Estimates for ideal, clean interfaces

Ni2Si (001) on MoP (10-11) by ML-estimated r²SCAN+rVV10 → work of separation 3.56 J/m²
Pm-3m Ti3AlN(110) on P63/mcm Zr5Si3(10-10) by ML-estimated r²SCAN+rVV10 → work of separation 4.28 J/m²
NbFeSb (110) on NaInSe2 (10-14) by ML-estimated r²SCAN+rVV10 → work of separation 1.43 J/m²
CuS (0001) on WO3 (001) by ML-estimated r²SCAN+rVV10 (remark: this method failed a lab check: work of separation) → work of separation 0.71 J/m²
PdAs2 (111) on AlPO4 (0001) by ML-estimated r²SCAN+rVV10 (remark: this method failed a lab check: work of separation) → work of separation 1.06 J/m²
I4/mmm CaO2(001) on Pm-3m CsPbF3(100) by ML-estimated r²SCAN+rVV10 → work of separation 0.66 J/m²
Cu3Ge (100) on ScGe (010) by ML-estimated r²SCAN+rVV10 → work of separation 2 J/m²
Si2N2O (100) on GaPO4 (0001) by ML-estimated r²SCAN+rVV10 → work of separation 1.64 J/m²